Surrogate-model predictions

crystal; theory; remark; interfacial work of separation [J m-2]
MgH2 (110) [P4_2/mnm] with a Hf3AlN (001) [Cmcm] overlayer; surrogate r2SCAN+rVV10; this method failed a lab check: work of separation; 1.97
P4/mmm MnPd(110) on Fm-3m ZrB12(111); surrogate r2SCAN+rVV10; -; 4.02
HfTe2 (0001) [P-3m1] with a VRh3 (111) [Pm-3m] overlayer; surrogate r2SCAN+rVV10; -; 1.34
BaTe3 (100) [P-42_1m] with a Cu3Au (111) [Pm-3m] overlayer; surrogate r2SCAN+rVV10; this method failed a lab check: work of separation; 1.31